Predictions of a model fitted to DFT for known or invented materials (not calculations):

When a Nb4N5 contact to N-terminated diamond (100) is calculated with ML-r2SCAN with HSE06 band edges (remark: this method failed a lab check), the electron barrier height is 3.3 eV. When Ag3SnF7 in P-1, #2 is calculated with ML-HSE06, the electronic part of the relative permittivity (ε_el) is 2.7. When Sb in Cu at 700 K is calculated with ML-r2SCAN, the grain boundary segregation free energy is -0.7 eV. We ran ML-r2SCAN+rVV10 on S-terminated Ti2SC (0001) with a Rh (001) overlayer (remark: this method failed a lab check) and found that its work of separation is 2.9 J/m2. When Hf2MgSc4N6 in I4/mmm, #139 is calculated with ML-r2SCAN+rVV10, the ΔE_f is -2.0 eV atom⁻¹. We ran ML-r2SCAN on Cr6Ta5O18 in R-3m, #166 and found that its B_0 is 192 GPa. We ran ML-r2SCAN+rVV10 with HSE06 band edges on SrO (001) with a Ta (110) overlayer and found that its electron barrier height is 0.6 eV. We ran ML-HSE06 + SOC on the Ga0.75In0.25Sb/In0.0625Ga0.9375As0.5Sb0.5 heterojunction grown on In0.125Ga0.875Sb(001) (remark: this method failed a lab check) and found that its valence band discontinuity ΔE_v (positive if higher in In0.25Ga0.75Sb) is 0.1 eV. When La3NbAlBiPSe10 in P1, #1 is calculated with ML-r2SCAN, the CBM effective mass is 3 m_e. We ran ML-r2SCAN on Pd31Se6 in Cmm2, #35 and found that its intrinsic resistivity at 300 K is 94 uOhm cm. We ran ML-r2SCAN on Ir2RhGa in P4/mmm, #123 and found that its B_0 is 285 GPa. When amorphous Si81Mg19 oxynitride with 20% N is calculated with an ML model of a learned potential, the density is 2.5 g/cm^3. When Sr2NpPuN4 in P3m1, #156 is calculated with ML-r2SCAN, the ΔE_f is -1.3 eV atom⁻¹. When Ca2Mg2PuGe3O12 in I-42d, #122 is calculated with ML-r2SCAN, the modulus of rigidity is 60 GPa. When a SrBi2O6(11-22) slab in P6_3/mcm, #193 (from the bulk band edges) is calculated with ML-HSE06, the VBM depth below vacuum is 8.3 eV. When the Hg0.3125Zn0.375Cd0.3125Se/In0.5625Al0.4375As0.75Sb0.25 heterojunction grown on In0.125Al0.875Sb(001) is calculated with ML-HSE06 + SOC (remark: this method failed a lab check), the valence band discontinuity ΔE_v (positive if higher in Hg0.3125Zn0.375Cd0.3125Se) is -0.5 eV. When Bi2Mg8Te5 in C2, #5 is calculated with ML-HSE06, the predicted bandgap energy is 2.0 eV. We ran ML-HSEsol on MgBe7PAuS10 in P-43m, #215 and found that its ε(0) is 9. When YSbSe4 in P2_1/c, #14 is calculated with ML-HSE06, the predicted bandgap energy is 1.0 eV. We ran ML-BEEF-vdW, on RPBE's structures on a Hf2CuAs(111) slab in P2_1/m, #11 and found that its E_ads(H) from BEEF-vdW is -0.8 eV. We ran ML-r2SCAN on Cs6Sn2O7 in Cmme (remark: without LO-TO splitting) and found that its highest-frequency Γ mode without LO–TO splitting is 677 cm⁻¹. When β-In0.25Ga1.75O3/β-Al1.25In0.5Ga0.25O3 on β-Al1.5In0.25Ga0.25O3(010) is calculated with an ML model of a dielectric-dependent hybrid + SOC (remark: this method failed a lab check), the valence band discontinuity ΔE_v (positive if higher in β-In0.25Ga1.75O3) is 0.1 eV. We ran ML-HSE06 on amorphous Al76Sc24 oxide (remark: a learned potential made the glass) and found that its predicted bandgap energy with band tails included is 5.3 eV. When Fe6In7AlO21 in P63/m is calculated with ML-r2SCAN+rVV10, the B_0 is 191 GPa. When Hf-Ta-Si-O glass (cation ratio Hf:Ta:Si = 57:33:10) is calculated with ML-r2SCAN (remark: a learned potential made the glass), the low-frequency dielectric constant is 16. When Zr2TcCu in Fm-3m, #225 is calculated with ML-r2SCAN, the ΔE_f is -0.3 eV atom⁻¹. We ran ML-r2SCAN on largely disordered Sr3Al on amorphous HfSiO4 (remark: a learned potential made the glass) and found that its rigid work of separation is 2.9 J/m2. When Li2SnTe3 in Imm2, #44 (at a temperature of 300 K) is calculated with ML-r2SCAN+rVV10, the k_L (no isotope scattering) is 3 W/(m K). We ran ML-r2SCAN+rVV10 on CsPrF4 in Pnma, #62 and found that its modulus of rigidity is 27 GPa. We ran ML-r2SCAN+rVV10 on the tetragonal Nb5Se4 (110)/cubic ZrC (100) interface (remark: this method failed a lab check) and found that its work of separation is 1.3 J/m2. When Ti3C2Se3N2 in Pna21 is calculated with ML-r2SCAN+rVV10, the modulus of rigidity is 28 GPa. When the t-HfO2 (100)/tetragonal BaTe3 (100) interface is calculated with ML-r2SCAN+rVV10 (remark: this method failed a lab check), the work of separation is 0.5 J/m2.